Machine-learning estimates, not calculations

With ML-estimated hybrid DFT (HSE06), we obtain for the gallium-niobium pair (Ga_As–Nb_Ga) in GaAs a pair binding energy (positive = bound) for p-type limit, EF = Ev of 0.61 eV.
Calculations on the barium-strontium pair (Ba_Zr–Sr_Zr) in monoclinic ZrO2 with ML-estimated hybrid DFT (HSE06) yield a pair binding energy (positive = bound) for Ba_Zr^{0} + Sr_Zr^{0} → (Ba_Zr-Sr_Zr)^{0} of 1.54 eV.